Surrogate-model predictions

We ran surrogate r2SCAN+rVV10 on the cubic CaF2 (110)/half-Heusler YNiSb (110) interface and found that its interface separation energy is 0.9 J m⁻².
We ran surrogate r2SCAN+rVV10 on the hexagonal Nb2GaC (0001)/tetragonal RbAlF4 (001) interface (remark: this method failed a lab check: work of separation) and found that its interface separation energy is 0.09 J m⁻².
We ran surrogate r2SCAN+rVV10 on the B2 TbMg (111)/rhombohedral NaYS2 (0001) interface (remark: this method failed a lab check: work of separation) and found that its interface separation energy is 0.85 J m⁻².
When the hexagonal LaGa2 (10-11)/orthorhombic Cu2GeTe3 (010) interface is calculated with surrogate r2SCAN+rVV10, the interface separation energy is 1.3 J m⁻².
When the C (0001) (graphite type)/Li (110) interface is calculated with surrogate r2SCAN+rVV10 (remark: this method failed its lab check), the work of interfacial separation per unit area is 0.75 J m⁻².
When Pm-3m ErMg(110) on P4/nmm CaHCl(001) is calculated with surrogate r2SCAN+rVV10 (remark: this method failed a lab check: work of separation), the interface separation energy is 0.42 J m⁻².